Estimated by a model fitted to DFT

ML-predicted r²SCAN+rVV10 gives NdPt2(100) (Fd-3m) grown on SrO(100) (Fm-3m) (remark: this method failed a lab check: work of separation) a work of separation (WoS) of 1.28 J/m².
ML-predicted r²SCAN+rVV10 predicts that W(111) (Im-3m) grown on MgAu(110) (Pm-3m) has a work of separation (WoS) of 2.9 J/m².
ML-predicted r²SCAN+rVV10 gives VTc(100) (Pm-3m) grown on TlSbTe2(11-20) (R-3m) (remark: this method failed a lab check: work of separation) a work of separation (WoS) of 2.55 J/m².
ML-predicted r²SCAN+rVV10 gives F-43m ZnTe(110) on P-4m2 InGaSb2(100) [zincblende (110)] a work of separation (WoS) of 0.97 J/m².
ML-predicted r²SCAN+rVV10 gives Al(111) (Fm-3m) grown on Ca3VN3(010) (Cmcm) (remark: this method failed a lab check: work of separation) a work of separation (WoS) of 1.22 J/m².
ML-predicted r²SCAN+rVV10 predicts that Li2S(111) (Fm-3m) grown on HfGeO4(001) (I41/a) has a work of separation (WoS) of 0.58 J/m².
ML-predicted r²SCAN+rVV10 predicts that CuAu(001) (P4/mmm) grown on Fe4N(111) (Pm-3m) has a work of separation (WoS) of 3.58 J/m².
ML-predicted r²SCAN+rVV10 predicts that Pm-3m AuZn(111) on Cmcm ZrTe5(010) has a work of separation (WoS) of 0.58 J/m².
ML-predicted r²SCAN+rVV10 predicts that NbB(111) (Cmcm) grown on SrSe(100) (Fm-3m) (remark: this method failed a lab check: work of separation) has a work of separation (WoS) of 1.16 J/m².
ML-predicted r²SCAN+rVV10 predicts that KPrO2(10-14) (R-3m) grown on SrCaGe(001) (Pnma) has a work of separation (WoS) of 0.5 J/m².
ML-predicted r²SCAN+rVV10 predicts that P21/c ZrO2(11-1) on Fm-3m BaSe(100) has a work of separation (WoS) of 0.57 J/m².
ML-predicted r²SCAN+rVV10 predicts that ThSe(100) (Fm-3m) grown on RbSmO2(10-11) (R-3m) (remark: this method failed a lab check: work of separation) has a work of separation (WoS) of 0.7 J/m².
ML-predicted r²SCAN+rVV10 predicts that TaN-terminated tungsten carbide-structured TaN(10−11) with an Al3Sc(111) overlayer (remark: this method has passed no lab check, and failed one on pairs that react) has an interfacial cleavage energy of 3.04 J/m².
ML-predicted r²SCAN+rVV10 gives Ni3Sn4(20-1) (C2/m) grown on CaI2(0001) (P-3m1) (remark: this method failed a lab check: work of separation) a work of separation (WoS) of 0.3 J/m².
ML-predicted r²SCAN+rVV10 predicts that P4/mmm TiAl(001) on Fm-3m MgSe(100) (remark: this method failed a lab check: work of separation) has a work of separation (WoS) of 2.3 J/m².
ML-predicted r²SCAN+rVV10 gives Sr2ZnN2(001) (I4/mmm) grown on Ba3TiS5(001) (I4/mcm) a work of separation (WoS) of 0.56 J/m².
ML-predicted r²SCAN+rVV10 predicts that TaO2(100) (P42/mnm) grown on Rh2P(110) (Fm-3m) has a work of separation (WoS) of 0.99 J/m².
ML-predicted r²SCAN+rVV10 predicts that P4/mmm NbRu(101) on P-3m1 PtSe2(0001) has a work of separation (WoS) of 2.03 J/m².
ML-predicted r²SCAN+rVV10 gives Ti5Se4(100) (I4/m) grown on AgYTe2(001) (P-421m) (remark: this method failed a lab check: work of separation) a work of separation (WoS) of 0.57 J/m².
ML-predicted r²SCAN+rVV10 predicts that I-4 Ti3Ge(101) on I-42d MgGeP2(100) (remark: this method failed a lab check: work of separation) has a work of separation (WoS) of 3.05 J/m².
ML-predicted r²SCAN+rVV10 gives Ta(110) (Im-3m) grown on TbZn(111) (Pm-3m) a work of separation (WoS) of 3.16 J/m².
ML-predicted r²SCAN+rVV10 gives LaZn5(0001) (P6/mmm) grown on Au(100) (Fm-3m) a work of separation (WoS) of 2.98 J/m².
ML-predicted r²SCAN+rVV10 predicts that Ti(0001) (P63/mmc) grown on Re(0001) (P63/mmc) has a work of separation (WoS) of 5.58 J/m².
ML-predicted r²SCAN+rVV10 gives CoGa3(001) (P42/mnm) grown on RbF(100) (Fm-3m) (remark: this method failed a lab check: work of separation) a work of separation (WoS) of 0.46 J/m².